Crystal; Space group; System; Method; Result
In4S4ICl3; Pmmn; at 300 K; ML-r2SCAN+rVV10; isotopically pure lattice thermal conductivity 1.93 W/(m K)
RbYSe2; P63/mmc; -; ML-r2SCAN+rVV10; mean lattice thermal conductivity with one isotope of each element at 300 K by the Boltzmann equation in r2SCAN 3.8 W/(m K)